Surrogate-model predictions

Substitutional As neighboring the vanadium interstitial in diamond cubic Si was studied in surrogate HSE06 (remark: shallow levels aren't counted), where its charge-state transition level (0/+) referenced to the VBM equals 0.82 eV.
Within ML-estimated HSE06, B_Zr–P_O in hafnium zirconium oxide (HfZrO4) (Pc, No. 7) (ordered alloy phase) (remark: shallow levels aren't counted) is found to have a charge-state transition level (0/2+) referenced to the VBM of 3.08 eV.
Within ML-estimated HSE06, Br_O–Zr_Si in quartz (SiO2) (P3221, No. 154) (remark: shallow levels aren't counted) is found to have a charge-state transition level (+/2+) referenced to the VBM of 0.42 eV.
La_Ti–V_Ti in anatase (TiO2) was studied in ML-estimated HSE06 (remark: shallow levels aren't counted), where its charge-state transition level (-/0) referenced to the VBM equals 1.31 eV.